Output of a DFT surrogate for known or invented materials

| formula | theory | remark | hole barrier from the first layer into the second [eV] |
|---|---|---|---|
| interface of KxAg1−xNbO3 (x = 0.5) with potassium tantalate, (001) orientation, at the in-plane lattice constant of CaZr0.75Ti0.25O3 | an ML model of a dielectric-dependent hybrid + spin-orbit coupling | this method failed a lab check | 0.53 |